Surrogate-model predictions

According to estimated HSE06, a N_i interstitial beside an extra, interstitial Li atom in m-HfO2 has a charge-conserving binding energy for Li_i(+1) + N_i(-3) → Li_i–N_i(-2) of 1.29 eV.

At the surrogate HSE06 level, the 1NN complex of La at a site normally held by Cu with a single Mn atom replacing Cu in cuprite (Cu2O) (remark: shallow levels aren't counted) shows a +3/+2 thermodynamic level (from VBM) of 0.42 eV.

At the surrogate HSE06 level, substitutional C on the O sublattice next to Te at an O site in HfZrO4 [Pc] (an ordered alloy) shows a binding energy with the Fermi level at the conduction band's bottom of -0.03 eV.

At the surrogate HSE06 level, an extra, interstitial chromium atom paired with interstitial gallium in β-Ga2O3 shows a complex binding energy, Cr_i(+2) + Ga_i(+3) → Cr_i–Ga_i(+5) of -1.33 eV.